Surrogate-model predictions

With surrogate hybrid DFT (HSE06), we obtain for a substitutional Ag impurity at the Hf site next to a substitutional P impurity at the O site in polar orthorhombic HfO2 (Pca21, #29) (remark: shallow levels aren't counted) a (+2/+4) CTL above the VBM of 1.75 eV.

With estimated hybrid DFT (HSE06), we obtain for Cl at an interstitial site next to N at an interstitial site in 4H-SiC (P63mc, #186) (remark: shallow levels aren't counted) a (+1/+2) CTL above the VBM of 0.76 eV.